Estimates, from a fitted model

Each compound, then its ML-estimated C_12 [GPa]
C2Ca3F8: 30.2
Mo3Sb6.49Te0.51: 74
Ge0.7Sn0.3: 35.0
Ag4O5Te: 59
YMn4Ga: 40.7
Al0.8Cu3.792Ni2.528W0.88: 144
Ti1.6Ni0.4: 101
B2LaOs2: 150